These calculated values have been blurred a little, so none is exact

Crystal & Symmetry & Case & Functional & Transition level above valence band (-1/-2) [eV] \\
\hline
monoclinic hafnium oxide & P2$_{1}$/c & magnesium–tungsten defect pair (MgHf–WHf) & approximate HSE06 hybrid DFT & 4.12 \\